Estimated by a model fitted to DFT

- Fm-3m TbTe(100) on R-3m B(11-20): ML-r²SCAN+rVV10 (remark: this method failed a lab check: work of separation) work of separation 1.76 J/m²
- TaSe3(001)/trigonal Pr2O3(0001): ML-r²SCAN+rVV10 (remark: this method failed a lab check: work of separation) work of separation 0.81 J/m²
- Li2Te(111)/InGaP2(100) [zincblende (110)]: ML-r²SCAN+rVV10 work of separation 0.49 J/m²
- P-6m2 WC(10-11) on Cmcm NaAlF4(010): ML-r²SCAN+rVV10 (remark: this method failed a lab check: work of separation) work of separation 0.52 J/m²
- K(110) on a rock salt-structured VC(110) substrate: ML-r²SCAN+rVV10 (remark: this method has passed no lab check, and failed one on pairs that react) work of separation 1.33 J/m²
- CuBSe2(110)/AlSb(110): ML-r²SCAN+rVV10 work of separation 0.44 J/m²
- W2C(101)/Ba2ZnN2(101): ML-r²SCAN+rVV10 (remark: this method failed a lab check: work of separation) work of separation 2.52 J/m²
- CuSe2(001)/NbRh3(100): ML-r²SCAN+rVV10 work of separation 3.6 J/m²
- YZn(100)/BaI2(101): ML-r²SCAN+rVV10 (remark: this method failed a lab check: work of separation) work of separation 0.65 J/m²
- Ni(100)/BaTe2(112): ML-r²SCAN+rVV10 (remark: this method failed a lab check: work of separation) work of separation 1.78 J/m²
- TaO2(100)/Tm2O2S(0001): ML-r²SCAN+rVV10 (remark: this method failed a lab check: work of separation) work of separation 1.6 J/m²
- Ba2SnO4(001)/LuN(100): ML-r²SCAN+rVV10 work of separation 0.67 J/m²
- LiGa(111)/hexagonal Si3N4(10-10): ML-r²SCAN+rVV10 (remark: this method failed a lab check: work of separation) work of separation 2.34 J/m²
- Rh(110)/YPt3(110): ML-r²SCAN+rVV10 work of separation 4.17 J/m²
- ZrRu(100)/MgAl2O4(100): ML-r²SCAN+rVV10 (remark: this method failed a lab check: work of separation) work of separation 2.82 J/m²
- Sr2Nb2O7(010)/ZnCr2O4(110): ML-r²SCAN+rVV10 work of separation 1.19 J/m²
- Zr2InN(0001)/RbLaS2(0001): ML-r²SCAN+rVV10 (remark: this method failed a lab check: work of separation) work of separation 0.33 J/m²
- Re(0001) on a Co2Si-structured Ni2Si(101) substrate: ML-r²SCAN+rVV10 (remark: this method has passed no lab check, and failed one on pairs that react) work of separation 4.61 J/m²
- tetragonal ZrO2(100)/AlN(11-20): ML-r²SCAN+rVV10 work of separation 2.12 J/m²
- ZnSb(010)/CuGaS2(103): ML-r²SCAN+rVV10 work of separation 0.9 J/m²
- TaN(11-20) [P-62m]/monoclinic Ga2O3(100): ML-r²SCAN+rVV10 (remark: this method failed a lab check: work of separation) work of separation 1.42 J/m²
- NbAs(001)/Ca2Sn(100): ML-r²SCAN+rVV10 (remark: this method failed a lab check: work of separation) work of separation 1.91 J/m²
- TaB2(10-11)/Ta2AlC(0001): ML-r²SCAN+rVV10 work of separation 4.89 J/m²
- Co2FeAl(111)/TaRu(101): ML-r²SCAN+rVV10 work of separation 4.49 J/m²
- GaSb(110)/Mg3NF3(100): ML-r²SCAN+rVV10 work of separation 0.39 J/m²
- CdF2(111)/LiZnN(110): ML-r²SCAN+rVV10 work of separation 1.51 J/m²
- Fm-3m YH2(111) on R-3m CuRhO2(10-14): ML-r²SCAN+rVV10 (remark: this method failed a lab check: work of separation) work of separation 3.8 J/m²
- DyH2(110)/ThS2(100): ML-r²SCAN+rVV10 (remark: this method failed a lab check: work of separation) work of separation 1.19 J/m²
- R-3m GaGeTe(0001) on C2/m As2Te3(100): ML-r²SCAN+rVV10 work of separation 0.19 J/m²
- Ccce AuSn4(010) on I-42d CuInS2(110): ML-r²SCAN+rVV10 (remark: this method failed a lab check: work of separation) work of separation 0.65 J/m²
- BaCeO3(010)/MgO(100): ML-r²SCAN+rVV10 work of separation 0.68 J/m²
- Cu(110)/Ag2SeO4(001): ML-r²SCAN+rVV10 (remark: this method failed a lab check: work of separation) work of separation 1.62 J/m²